Estimates, from a fitted model

Columns: ML-estimated lattice constant c [nm]; ML-estimated enthalpy of formation ΔH_f [eV/atom]; ML-estimated volume per atom [Å³]; ML-estimated Debye temperature [kelvin]; ML-estimated bulk modulus [GPa]
Ce2Mg0.95Co0.05Ge2 [P4/mbm] | 0.4901 -0.78 25 278 67
tetragonal YGa$_{1.19}$Si$_{0.81}$ [I4$_{1}$/amd] | 0.942 -0.69 19.6 394 85
Lu6P2Mo [P-62m] | 0.593 -0.73 23 230 82
tetragonal MoY$_{2}$C$_{2}$ [P4$_{2}$/mnm] | 0.645 -0.50 15.9 434 142
tetragonal InPd$_{2}$Er$_{2}$ [P4/mbm] | 0.3597 -0.9 21 214 89
hexagonal MoLaP$_{3}$ [P6$_{3}$/mmc] | 1.051 -1.0 19.0 385 116
Ce2MnPd2 [P4/mbm] | 0.4195 -0.62 22 176 71
hexagonal Al$_{0.35}$Na$_{0.65}$P [P6$_{3}$mc] | 0.873 -0.59 21 363 38.8
tetragonal Rh$_{9}$Mn$_{8}$Pr$_{26}$ [P4/mbm] | 0.596 -0.36 26 160 48.5
tetragonal Sc$_{2}$SbPPt$_{2}$ [I$\bar{4}$2d] | 0.823 -1.3 18.9 320 142
CeCu2Si0.68Ge1.32 [I4/mmm] | 1.059 -0.58 17.2 325 103
CaAu0.33Cu0.67As [P63/mmc] | 0.926 -0.8 21 276 64